Machine-learning estimates, not calculations

rhombohedral AlLaO3 (space group R-3c, No. 167), cadmium–fluorine defect pair (Cd_Al–F_O); ML-predicted HSE06 (remark: shallow levels aren't counted); transition level ε(+2/+1) measured down from the CBM 5.12 eV
β-Ga2O3 (space group C2/m, No. 12), oxygen–vacancy defect pair (O_Ga–V_Ga); ML-estimated HSE06 (remark: shallow levels aren't counted); transition level ε(+2/+1) measured down from the CBM 3.17 eV
monoclinic HfO2 (space group P21/c), W on Hf's site next to interstitial C; ML-predicted HSE06 (remark: shallow levels aren't counted); transition level ε(+5/+4) measured down from the CBM 3.53 eV
MgO (space group Fm-3m), Ti on Mg's site next to interstitial Be; estimated HSE06 (remark: shallow levels aren't counted); transition level ε(+3/+2) measured down from the CBM 3.1 eV
2H-MoS2 (space group P6_3/mmc, No. 194), rhenium–rhenium defect pair (Re_Mo–Re_Mo); estimated HSE06 (remark: shallow levels aren't counted); transition level ε(+2/+1) measured down from the CBM 1.01 eV
h-BN (space group P6_3/mmc, No. 194), oxygen–zirconium defect pair (O_N–Zr_B); ML-estimated HSE06 (remark: shallow levels aren't counted); transition level ε(-1/-2) measured down from the CBM 0.24 eV
HfZrO4 (space group Pc), Be on Zr's site next to interstitial Mn, an ordered alloy; ML-predicted HSE06 (remark: shallow levels aren't counted); transition level ε(0/-1) measured down from the CBM 2.13 eV
alpha-quartz SiO2 (space group P3221), F on O's site next to interstitial Cu; ML-estimated HSE06 (remark: shallow levels aren't counted); transition level ε(+2/0) measured down from the CBM 4.43 eV